{"compound": "Bi2Al4O9 (100) with a V2B3 (010) overlayer", "method": "ML-r2SCAN+rVV10", "remark": "this method failed a lab check", "work of separation [J/m2]": 2.09}
{"compound": "Ag2BaGeS4 (110) with a Co2B (101) overlayer", "method": "ML-r2SCAN+rVV10", "remark": "this method failed a lab check", "work of separation [J/m2]": 1.80}
{"compound": "P63/mmc Mo2GaC(0001) on P63/mmc BN(0001)", "method": "ML-r2SCAN+rVV10", "remark": "this method failed a lab check", "work of separation [J/m2]": 0.90}
{"compound": "Fm-3m Co2MnSi(110) on Fd-3m Si(110), fit 4", "method": "ML-r2SCAN+rVV10", "remark": "this method failed a lab check", "work of separation [J/m2]": 3.56}
{"compound": "I4/mcm Hf2Ge(112) on P63/mmc Cd(0001)", "method": "ML-r2SCAN+rVV10", "remark": "this method failed a lab check", "work of separation [J/m2]": 2.13}
{"compound": "TbN (100) with a Pt (110) overlayer", "method": "ML-r2SCAN+rVV10", "remark": "this method failed a lab check", "work of separation [J/m2]": 2.88}
{"compound": "SiC (111)B (F-43m) with a Ga2AsP (100) [zincblende (110)] overlayer", "method": "ML-r2SCAN+rVV10", "remark": "this method failed a lab check", "work of separation [J/m2]": 2.24}
{"compound": "Rb2PtC2 (11-20) with a Ta2GaC (0001) overlayer", "method": "ML-r2SCAN+rVV10", "remark": "this method failed a lab check", "work of separation [J/m2]": 1.69}
{"compound": "rhombohedral InSe (0001) with a CuAl (11-2) overlayer, coincidence cell 2", "method": "ML-r2SCAN+rVV10", "remark": "this method failed a lab check", "work of separation [J/m2]": 0.53}
{"compound": "NaMgAs (001) with a SrHg (100) overlayer", "method": "ML-r2SCAN+rVV10", "remark": "this method failed a lab check", "work of separation [J/m2]": 0.62}
{"compound": "Li2O (111) with a LiBr (100) overlayer", "method": "ML-r2SCAN+rVV10", "remark": "this method failed a lab check", "work of separation [J/m2]": 0.26}
{"compound": "Fm-3m AcH2(111) on Pnma TiSi(210)", "method": "ML-r2SCAN+rVV10", "remark": "this method failed a lab check", "work of separation [J/m2]": 1.68}
{"compound": "Ca4As2O (001) with a SnS2 (0001) overlayer", "method": "ML-r2SCAN+rVV10", "remark": "this method failed a lab check", "work of separation [J/m2]": 0.59}
{"compound": "Fm-3m Rb2S(110) on P4/mbm Hf3Si2(110), fit 4", "method": "ML-r2SCAN+rVV10", "remark": "this method failed a lab check", "work of separation [J/m2]": 1.52}
{"compound": "Pnma Ca2SiO4(100) on Fm-3m SrTe(100)", "method": "ML-r2SCAN+rVV10", "remark": "this method failed a lab check", "work of separation [J/m2]": 0.72}
{"compound": "CaPtO3 (110) with a ScSi (010) overlayer", "method": "ML-r2SCAN+rVV10", "remark": "this method failed a lab check", "work of separation [J/m2]": 4.45}